Compound & Symmetry & Functional & Result \\
\hline
Cr$_4$AlB$_6$(151) & Cmmm & ML-r²SCAN & average surface stress (f$_{xx}$ + f$_{yy}$)/2 (positive in tension) 2.9 N/m \\
Na2ThN2 & P-3m1 & ML-r²SCAN shifted to the HSE06 gap & ordinary index n$_o$ at 589 nm (E ⊥ c) 2.6 \\